Formula & Symmetry & System & Functional & Result \\
\hline
film of distrontium germanide (001) [Pnma] on SrMg₂N₂(101̄1) [P3̄m1] & - & - & ML-r2SCAN+rVV10 with HSE06 band edges & valence band offset of the film with respect to the substrate 1.54 eV \\
monoclinic C₁₃H₈N₂OTe & C2 & nitrogen vacancy (V(N)) diffusion, ion charge: 2, path: the easiest & ML-HSE06 on a learned potential's paths & E_mig 1.10 eV \\